Surrogate-model predictions

When Fm-3m Ir(111) on Pm-3m TmMg(100) is calculated with ML-estimated r2SCAN+rVV10, the work of separation is 4.6 J/m².

When Cr5B3 (112)/TiB (101) is calculated with ML-estimated r2SCAN+rVV10, the work of separation is 6.1 J/m².

When NbPd3 (112)/monoclinic MoO2 (010) is calculated with ML-estimated r2SCAN+rVV10, the work of separation is 2.1 J/m².

When CrSb (0001)/TaTe4 (100) is calculated with ML-estimated r2SCAN+rVV10, the work of separation is 1.3 J/m².

We ran ML-estimated r2SCAN+rVV10 on CuGaO2 (01-12)/YCuO2 (11-22) and found that its work of separation is 1.2 J/m².

We ran ML-estimated r2SCAN+rVV10 on PtSn (10-10)/InP (100) (remark: this method failed a lab check: work of separation) and found that its work of separation is 1.7 J/m².

We ran ML-estimated r2SCAN+rVV10 on Cu (111)/ZnSiAs2 (110) (remark: this method failed a lab check: work of separation) and found that its work of separation is 1.8 J/m².

When TeO3 (0001)/NaNO3 (0001) is calculated with ML-estimated r2SCAN+rVV10, the work of separation is 0.6 J/m².

We ran ML-estimated r2SCAN+rVV10 on Cd (0001)/HoAs (100) and found that its work of separation is 0.9 J/m².

When I-42d MgSiAs2(101) on Pm-3m KZnF3(110) is calculated with ML-estimated r2SCAN+rVV10, the work of separation is 0.9 J/m².

We ran ML-estimated r2SCAN+rVV10 on TlF3 (101)/SnTe (111) and found that its work of separation is 1.9 J/m².

We ran ML-estimated r2SCAN+rVV10 on TaO2 (100)/CaMoO4 (112) (remark: this method failed a lab check: work of separation) and found that its work of separation is 1.2 J/m².